Estimated by a model fitted to DFT

Task: estimate the ML-predicted r2SCAN+rVV10 result for PtSb(10-10) on top of Cr5B3(101).
Answer: work per unit area to separate the interface into two free surfaces 2.91 J m-2

Task: estimate the ML-predicted r2SCAN+rVV10 result for P-6m2 MoC(11-20) on P63/mmc CuAlO2(11-20) (remark: this method failed a lab check: work of separation).
Answer: work per unit area to separate the interface into two free surfaces 2.49 J m-2

Q: What does ML-predicted r2SCAN+rVV10 give for ZrN(100) on top of Be(0001)?
A: The work per unit area to separate the interface into two free surfaces is 2.13 J m-2.

Q: What does ML-predicted r2SCAN+rVV10 give for CuPd(110)/ZnTiO3(0001) (remark: this method failed a lab check: a work of adhesion's change between two substrates)?
A: The reversible work per unit area to separate the interface into two free surfaces is 1.23 J m-2.

Task: estimate the ML-predicted r2SCAN+rVV10 result for Fm-3m Ag(111) on Fd-3m LaPt2(111).
Answer: work per unit area to separate the interface into two free surfaces 2.43 J m-2

Task: estimate the ML-predicted r2SCAN+rVV10 result for I4/mmm MoSi2(001) on Fm-3m Na2S(111) (remark: this method failed a lab check: work of separation).
Answer: work per unit area to separate the interface into two free surfaces 0.46 J m-2

Task: estimate the ML-predicted r2SCAN+rVV10 result for VIr3(100) on top of BeAl2O4(101) (remark: this method failed a lab check: work of separation).
Answer: work per unit area to separate the interface into two free surfaces 2.31 J m-2

Q: What does ML-predicted r2SCAN+rVV10 give for Pmmn Cu3Al(001) on Pm-3m TmAu(110)?
A: The work per unit area to separate the interface into two free surfaces is 2.68 J m-2.

Task: estimate the ML-predicted r2SCAN+rVV10 result for Sr4P2O(101) on top of SnO2(101).
Answer: work per unit area to separate the interface into two free surfaces 1.76 J m-2

Q: What does ML-predicted r2SCAN+rVV10 give for CoAl(110) on top of Ni3C(01-12)?
A: The work per unit area to separate the interface into two free surfaces is 4.27 J m-2.

Q: What does ML-predicted r2SCAN+rVV10 give for HoN(100) on top of InP(110)?
A: The work per unit area to separate the interface into two free surfaces is 0.66 J m-2.

Q: What does ML-predicted r2SCAN+rVV10 give for Cmcm NiB(010) on Pm-3m Ca3SnO(100) (remark: this method failed a lab check: work of separation)?
A: The work per unit area to separate the interface into two free surfaces is 1.19 J m-2.

Q: What does ML-predicted r2SCAN+rVV10 give for 4H SiC(10-10) on top of Y3TaO7(100)?
A: The work per unit area to separate the interface into two free surfaces is 2.47 J m-2.

Q: What does ML-predicted r2SCAN+rVV10 give for NbP(001) on top of LaRh(111)?
A: The work per unit area to separate the interface into two free surfaces is 2.95 J m-2.

Task: estimate the ML-predicted r2SCAN+rVV10 result for Ca2SiO4(010) on top of BiGaO3(001).
Answer: work per unit area to separate the interface into two free surfaces 1.25 J m-2

Task: estimate the ML-predicted r2SCAN+rVV10 result for TiAl(001) on top of AlB2-type YSi2(10-11).
Answer: work per unit area to separate the interface into two free surfaces 3.4 J m-2

Q: What does ML-predicted r2SCAN+rVV10 give for BaSnO3(110) on top of ferroelectric orthorhombic ZrO2(110)?
A: The work per unit area to separate the interface into two free surfaces is 1.76 J m-2.

Q: What does ML-predicted r2SCAN+rVV10 give for P63/mmc Tm(0001) on Pm-3m Cu3Au(111)?
A: The work per unit area to separate the interface into two free surfaces is 3.36 J m-2.

Q: What does ML-predicted r2SCAN+rVV10 give for hexagonal CdSe(10-10) on top of BaSe3(100)?
A: The work per unit area to separate the interface into two free surfaces is 0.76 J m-2.

Task: estimate the ML-predicted r2SCAN+rVV10 result for Fm-3m Fe3Si(111) on I41md NbAs(103).
Answer: work per unit area to separate the interface into two free surfaces 3.1 J m-2

Task: estimate the ML-predicted r2SCAN+rVV10 result for Pm-3m TiRu(110) on Pmmm KAuO2(011) (remark: this method failed a lab check: work of separation).
Answer: work per unit area to separate the interface into two free surfaces 4.12 J m-2

Task: estimate the ML-predicted r2SCAN+rVV10 result for WO3(001) on top of B6O(01-12).
Answer: work per unit area to separate the interface into two free surfaces 2.23 J m-2

Q: What does ML-predicted r2SCAN+rVV10 give for I4/mcm Zr2Si(101) on Fm-3m Pt(111)?
A: The work per unit area to separate the interface into two free surfaces is 5.24 J m-2.

Task: estimate the ML-predicted r2SCAN+rVV10 result for Rh(100) on top of Tc(0001).
Answer: work per unit area to separate the interface into two free surfaces 5.36 J m-2

Q: What does ML-predicted r2SCAN+rVV10 give for hexagonal Co(0001) on top of InP(110) (remark: this method failed a lab check: work of separation)?
A: The work per unit area to separate the interface into two free surfaces is 2.1 J m-2.

Task: estimate the ML-predicted r2SCAN+rVV10 result for Ir3Ge7(100) on top of CuSe2(101).
Answer: work per unit area to separate the interface into two free surfaces 1.32 J m-2

Q: What does ML-predicted r2SCAN+rVV10 give for TiAl(001) on top of Mo2GaC(10-12)?
A: The work per unit area to separate the interface into two free surfaces is 5 J m-2.

Q: What does ML-predicted r2SCAN+rVV10 give for LiTl(100) on top of cubic CdSe(110) (remark: this method failed a lab check: work of separation)?
A: The work per unit area to separate the interface into two free surfaces is 0.94 J m-2.

Task: estimate the ML-predicted r2SCAN+rVV10 result for Ag(110) on top of Ru(0001).
Answer: work per unit area to separate the interface into two free surfaces 2.77 J m-2

Q: What does ML-predicted r2SCAN+rVV10 give for Pd2B(101) on top of RuP2(010) (remark: this method failed a lab check: work of separation)?
A: The work per unit area to separate the interface into two free surfaces is 2.52 J m-2.

Q: What does ML-predicted r2SCAN+rVV10 give for RuAl(110) on top of PrMg2(100)?
A: The work per unit area to separate the interface into two free surfaces is 3.03 J m-2.

Q: What does ML-predicted r2SCAN+rVV10 give for Cr2AlC(0001) on top of cubic CdS(110) (remark: this method failed a lab check: work of separation)?
A: The work per unit area to separate the interface into two free surfaces is 2.44 J m-2.